Machine-learning estimates, not calculations

{"compound": "Im-3m Fe(110) on P63/mcm Y5Si3(0001)", "method": "ML-r2SCAN+rVV10", "work of separation [J/m²]": 3.23}
{"compound": "Fm-3m LiBr(100) on P21/c ZnAs2(100)", "method": "ML-r2SCAN+rVV10", "work of separation [J/m²]": 0.31}
{"compound": "Zr(0001)/Bi2O3(010) (bismite structure) interface", "method": "ML-r2SCAN+rVV10", "remark": "this method failed a lab check: a work of adhesion's change between two substrates", "work of separation [J/m²]": 3.55}
{"compound": "Ru(0001) on top of Mo3Al2C(100)", "method": "ML-r2SCAN+rVV10", "work of separation [J/m²]": 4.62}
{"compound": "FeRh(100) on top of Cu2ZnSiTe4(001)", "method": "ML-r2SCAN+rVV10", "remark": "this method failed a lab check: work of separation", "work of separation [J/m²]": 2.33}
{"compound": "Fm-3m HfN(100) on Pmmn Cu3Al(001)", "method": "ML-r2SCAN+rVV10", "work of separation [J/m²]": 2.28}
{"compound": "Fd-3m YNi2(110) on Ia-3 In2O3(110)", "method": "ML-r2SCAN+rVV10", "remark": "this method failed a lab check: work of separation", "work of separation [J/m²]": 3.24}
{"compound": "Cr(110) on NiSi(011) (MnP structure)", "method": "ML-r2SCAN+rVV10", "remark": "this method has passed no lab check, and failed one on pairs that react", "work of separation [J/m²]": 3.79}
{"compound": "FeAs2(001) on top of MgO2H2(0001)", "method": "ML-r2SCAN+rVV10", "work of separation [J/m²]": 0.38}
{"compound": "hexagonal CuAlO2(10-10) on top of SrHCl(001)", "method": "ML-r2SCAN+rVV10", "work of separation [J/m²]": 0.29}
{"compound": "HfH2(101) on top of Ge(100)", "method": "ML-r2SCAN+rVV10", "remark": "this method failed a lab check: work of separation", "work of separation [J/m²]": 2.02}
{"compound": "W5Si3(100) on top of hexagonal Co(10-11)", "method": "ML-r2SCAN+rVV10", "work of separation [J/m²]": 3.14}